Estimated by a model fitted to DFT

wurtzite BeO in P63mc, interstitial Cl next to interstitial vanadium (V, which isn't a vacancy) by surrogate HSE -> pair binding energy for (Clᵢ-vanadiumᵢ)⁴⁻ formed from Clᵢ⁻ + vanadiumᵢ³⁻ (positive if bound) 0.52 eV
θ-Al2O3, O monovacancy immediately neighbouring C on the O sublattice by ML-HSE06 -> binding energy of the +6 complex -3.01 eV